Surrogate-model predictions

| crystal | method | work of separation [J/m²] |
|---|---|---|
| P4/mbm YB4(001) on I4/mcm Fe2B(001) | estimated r2SCAN+rVV10 | 4.64 |
| SnS2(0001)/Cu2CdSiTe4(001) interface | estimated r2SCAN+rVV10 | 0.32 |